Approximate values from a learned model:

ML-r2SCAN meta-GGA gives RbPr7Sn4Au6 (space group #156) a maximum plasma frequency of 1.73 eV. ML-r2SCAN meta-GGA gives BaCaMnCu2As2O2 (space group #107) a maximum plasma frequency of 3.39 eV. ML-r2SCAN meta-GGA gives Ba2Sr4Ga9FePd2 (space group #194) a maximum plasma frequency of 2.29 eV. ML-r2SCAN meta-GGA gives Y2Co3Ge (space group #194) a maximum plasma frequency of 2.76 eV. ML-r2SCAN meta-GGA predicts that Sr5YGe2 (space group #140) has a maximum plasma frequency of 1.30 eV. ML-r2SCAN meta-GGA gives Nb2MoC2 (space group P4/mbm) a maximum plasma frequency of 5.03 eV. ML-r2SCAN meta-GGA gives CaBiAl2 (space group #63) a maximum plasma frequency of 5.11 eV. ML-r2SCAN meta-GGA predicts that YU4Ge2Ir3Pt2 (space group P6/mmm) has a maximum plasma frequency of 1.93 eV. ML-r2SCAN meta-GGA gives Zr8Ti6Fe4Ge15 (space group Pca21) a maximum plasma frequency of 2.16 eV. ML-r2SCAN meta-GGA predicts that Ba7PtAu3 (space group #8) has a maximum plasma frequency of 1.87 eV. ML-r2SCAN meta-GGA predicts that Sr2PdTc (space group #11) has a maximum plasma frequency of 3.53 eV. ML-r2SCAN meta-GGA predicts that Y2ZrRh3 (space group Cmmm) has a maximum plasma frequency of 5.00 eV. ML-r2SCAN meta-GGA predicts that GaSn2Si2 (space group #82) has a maximum plasma frequency of 4.32 eV. ML-r2SCAN meta-GGA gives SrPd6Ge4 (space group #187) a maximum plasma frequency of 3.96 eV. ML-r2SCAN meta-GGA predicts that Zr5Au2Ag4 (space group Pbam) has a maximum plasma frequency of 3.59 eV. ML-r2SCAN meta-GGA gives Sr3Zn4Bi2 (space group #12) a maximum plasma frequency of 3.25 eV. ML-r2SCAN meta-GGA gives Ba8Mn16Ga8RuRh7 (space group #123) a maximum plasma frequency of 2.04 eV. ML-r2SCAN meta-GGA gives Ni2GeS3 (space group P-3m1) a maximum plasma frequency of 2.60 eV. ML-r2SCAN meta-GGA gives Ba3V (space group #123) a maximum plasma frequency of 1.80 eV. ML-r2SCAN meta-GGA gives ScPd3Ge2 (space group #65) a maximum plasma frequency of 5.01 eV. ML-r2SCAN meta-GGA predicts that Ti8Al6Ga8Ag3Ir10 (space group #166) has a maximum plasma frequency of 2.31 eV. ML-r2SCAN meta-GGA predicts that Al2MgPaS4 (space group #107) has a maximum plasma frequency of 1.82 eV. ML-r2SCAN meta-GGA gives Mo2RhNi5 (space group #38) a maximum plasma frequency of 3.31 eV. ML-r2SCAN meta-GGA gives CaZn2Sn2 (space group #12) a maximum plasma frequency of 2.39 eV. ML-r2SCAN meta-GGA gives Gd3BiRh4O14 (space group P1) a maximum plasma frequency of 1.13 eV. ML-r2SCAN meta-GGA predicts that Ti10Co11Ni8B6Pd3 (space group #28) has a maximum plasma frequency of 2.91 eV. ML-r2SCAN meta-GGA gives Ti4NiGa3 (space group #25) a maximum plasma frequency of 3.69 eV. ML-r2SCAN meta-GGA predicts that Ba4CaAu5 (space group #123) has a maximum plasma frequency of 4.79 eV. ML-r2SCAN meta-GGA predicts that Ca21Zn20In3Ag4 (space group #123) has a maximum plasma frequency of 4.71 eV. ML-r2SCAN meta-GGA gives LaPd4In2Ge (space group R-3m) a maximum plasma frequency of 5.56 eV. ML-r2SCAN meta-GGA predicts that Mn2SAu (space group #47) has a maximum plasma frequency of 4.07 eV. ML-r2SCAN meta-GGA predicts that VScGaC (space group #164) has a maximum plasma frequency of 4.05 eV.